Estimated by a model fitted to DFT

trigonal HfS2(0001)/cubic PbF2(111) stack / estimated r2SCAN+rVV10 / interface separation energy 0.28 J/m^2
cubic LaS(100)/trirutile-type MgTa2O6(100) stack / estimated r2SCAN+rVV10 (remark: this method failed a lab check: work of separation) / interface separation energy 1.09 J/m^2
cubic HfC(100)/rhombohedral BaSnF6(01-12) stack / estimated r2SCAN+rVV10 (remark: this method failed a lab check: work of separation) / interface separation energy 1.07 J/m^2
cubic CaO(100)/rhombohedral KPrTe2(0001) stack / estimated r2SCAN+rVV10 / interface separation energy 0.26 J/m^2